Estimated by a model fitted to DFT

perovskite CaSnO₃(010) with a fcc Ag(100) overlayer; ML-predicted r2SCAN+rVV10 (remark: this method failed a lab check: work of separation); work of separation 1.3 J/m²
fcc Cu(111) with an orthorhombic Ta₅B₆(111) overlayer; ML-predicted r2SCAN+rVV10; work of separation 3.5 J/m²
cubic CdTe(110) with an α-V₃S(100) overlayer; ML-predicted r2SCAN+rVV10 (remark: this method failed a lab check: work of separation); work of separation 1.4 J/m²
cubic DyH₂(110) with a monoclinic Ta₆S(001) overlayer; ML-predicted r2SCAN+rVV10; work of separation 2.5 J/m²